Estimates, from a fitted model

# ML-estimated Young's modulus [GPa]; ML-estimated enthalpy of formation [eV per atom]
Hf₀.₄Nb₀.₆C₀.₉₇: 490 -0.9
Ca₂CoFN₂: 130 -1.6
Sr₁.₄₁Pd₂Sn₁.₅₉: 73 -0.80
As2CuV3O12: 120 -1.9
TiCdNi₂Sb₂: 120 -0.46
Ti3Si0.25Ge0.75C2: 320 -0.9
Al₂.₇₅₂₈Zn₀.₁₇₅₇Ni₂.₀₄₉₅Fe₀.₀₂₂: 230 -0.57
Sr₀.₀₆Be₀.₉₄SnAsP: 110 -0.25
NbHf: 74 -0.07
Si₂MgSm₂: 140 -0.74
Ga₀.₆₁Ni₀.₄₆Co₀.₉₂₀₇W₀.₀₀₉₃: 170 -0.25
MnCdSeO₄: 66 -1.4
Zr0.24Hf0.76C0.96: 430 -1.1
Li₀.₆₇Co₀.₅Ni₀.₅O₂: 140 -1.5
HfZr₅SiC₅: 340 -1.0
MnAlTi₂: 150 -0.33
CaNbCo₂As₂: 150 -0.70
hexagonal Hg₁₃I₁₂₆ [P6₃/mmc]: 13 -0.09
FeAlSe2: 53 -0.75
K₃NaRu₂O₈: 40 -1.5
PCu₇: 130 -0.08
Hf₀.₁₄Ti₀.₈₆: 120 -0.03
Ta₀.₇₆W₀.₂₄N: 526 -1.1
Li2PdC2: 71 -0.10
NiCuO₆S₂: 79 -1.3
CeH₉C₃: 39 -0.34
Ti₃Co(CN)₃: 330 -0.9
Be₂LiF₅: 55 -3.5
EuTi₂: 54 0.02
Co0.29Mn0.71: 210 -0.12
Hf₂ON₂: 250 -2.5
Ta₀.₅₂V₀.₄₈C: 500 -0.65